bismuth cadmium indium oxide BiCd2InO6 [R3]
functional: ML-r2SCAN shifted to the HSE06 gap
direct absorption coefficient at 589 nm: 1 per μm

HgNiO8S2 [C2/m]
functional: ML-r2SCAN+U shifted to the HSE06 gap
direct absorption coefficient at 589 nm: 0 per μm

lithium cerium holmium selenide Li3Ce2HoSe6 [C2/m]
functional: ML-r2SCAN shifted to the HSE06 gap
direct absorption coefficient at 589 nm: 0 per μm

tin yttrium copper telluride SnYCuTe3 [P2_12_12]
functional: ML-r2SCAN+rVV10 shifted to the HSE06 gap
direct absorption coefficient at 589 nm: 23 per μm

BaMn2O12Sr3Ti2 [Cmm2]
functional: ML-r2SCAN+U shifted to the HSE06 gap
direct absorption coefficient at 589 nm: 0 per μm

lanthanum silver tantalum oxide LaAgTa2O7 [I-4m2]
functional: ML-r2SCAN shifted to the HSE06 gap with spin–orbit coupling
direct absorption coefficient at 589 nm: 0 per μm

Cl2I2K2Sr [I4/mmm]
functional: ML-r2SCAN shifted to the HSE06 gap with spin–orbit coupling
direct absorption coefficient at 589 nm: 0 per μm

C30H18N6 [P-1]
functional: ML-r2SCAN+rVV10 shifted to the HSE06 gap
direct absorption coefficient at 589 nm: 0 per μm